Within ML-DFT-r2SCAN, Cu$_3$Ag$_5$La$_2$ (P$\bar{4}$m2) is found to have an A^U of 1.17. Ru$_2$Lu$_5$N$_7$ (Cmmm) was studied in ML-DFT-r2SCAN, where its A^U equals 0.154. Within ML-DFT-r2SCAN, LiCu$_2$PdSc$_4$ (R$\bar{3}$m) is found to have an A^U of 0.32. Within ML-r2SCAN+rVV10, Ti$_5$MnS$_{10}$ (P$\bar{3}$m1) is found to have an A^U of 1.30. YMgGa2Si2 (P-3m1) was studied in ML-DFT-r2SCAN, where its A^U equals 1.63. Within ML-DFT-r2SCAN, OsLuB$_4$ (Pbam) is found to have an A^U of 0.106. Within ML-DFT-r2SCAN, Pd$_2$AsTe (P$\bar{3}$m1) is found to have an A^U of 1.06. Within ML-DFT-r2SCAN, YRhSe3 (Pnma) is found to have an A^U of 0.70.